Learned estimates of DFT results for known or invented materials (not calculations).

ML-r2SCAN predicts that monoclinic Cd3PtAl3Ge2 [C2/m] has an incompressibility of 78 GPa. ML-r2SCAN+U+rVV10 gives C4H6PbO5 [Pna21] an incompressibility of 25.2 GPa. ML-r2SCAN+rVV10 gives Pd4Se7 [R-3] an incompressibility of 78 GPa. ML-r2SCAN gives ZrNb7C8 [Fm-3m] an incompressibility of 305 GPa. ML-r2SCAN gives orthorhombic Sr3NiRh3 [Pmma] an incompressibility of 63 GPa. ML-r2SCAN gives orthorhombic NiInGe [Pbcm] an incompressibility of 103 GPa. ML-r2SCAN+rVV10 predicts that triclinic C30H24GeN8O10 [P-1] has an incompressibility of 17.5 GPa. ML-r2SCAN gives cubic BaSrZnAs [F-43m] an incompressibility of 34.1 GPa.